Estimates from a network trained on simulations (not first-principles results):

Q: What does ML-r²SCAN+rVV10 give for Ba3SeIBrF9 (R3, no. 146)?
A: The Debye temp. (from avg. phonon frequency) is 357 K.

Task: estimate the ML-r²SCAN+rVV10 result for Sr3CaTe4 (Cmmm).
Answer: Debye temp. (from avg. phonon frequency) 199 K

Q: What does ML-r²SCAN+rVV10 give for magnesium lutetium antimonide (MgLuSb) (Pnma, no. 62)?
A: The Debye temp. (from avg. phonon frequency) is 261 K.

Q: What does ML-r²SCAN+U give for β-lithium vanadyl arsenate?
A: The Debye temp. (from avg. phonon frequency) is 795 K.

Task: estimate the ML-r2SCAN result for Mg4Ge3Te3SO22 (C2221).
Answer: Debye temp. (from avg. phonon frequency) 831 K

Task: estimate the ML-r²SCAN+rVV10 result for MoNBr (R-3m, no. 166).
Answer: Debye temp. (from avg. phonon frequency) 613 K

Task: estimate the ML-r2SCAN result for Sr7Sc6Al2Te15S4 (C2/m, no. 12).
Answer: Debye temp. (from avg. phonon frequency) 261 K

Task: estimate the ML-r2SCAN result for rubidium lithium titanium sulfide (Rb2Li2TiS4) (P42/mcm, no. 132).
Answer: Debye temp. (from avg. phonon frequency) 407 K

Q: What does ML-r2SCAN give for ZnVO3F (F222, no. 22)?
A: The Debye temp. (from avg. phonon frequency) is 702 K.

Q: What does ML-r²SCAN+U give for GeMo2WO10 (I4/mmm, no. 139)?
A: The Debye temp. (from avg. phonon frequency) is 764 K.

Q: What does ML-r2SCAN give for InGeSbP2Se2 (I4/mmm, no. 139)?
A: The Debye temp. (from avg. phonon frequency) is 301 K.

Task: estimate the ML-r²SCAN+U result for BaFe3Ni2S6O24 (P1).
Answer: Debye temp. (from avg. phonon frequency) 928 K

Q: What does ML-r²SCAN+rVV10 give for Na2Al2O4(OH)4 (P21/c)?
A: The Debye temp. (from avg. phonon frequency) is 1424 K.

Q: What does ML-r2SCAN give for Al4InPtO9 (P42/mcm)?
A: The Debye temp. (from avg. phonon frequency) is 843 K.

Task: estimate the ML-r²SCAN+rVV10 result for W3MoSe6S2 (P3m1, no. 156).
Answer: Debye temp. (from avg. phonon frequency) 415 K

Task: estimate the ML-r²SCAN+rVV10 result for silver holmium arsenide (AgHo2As4) (Fd-3m, no. 227).
Answer: Debye temp. (from avg. phonon frequency) 249 K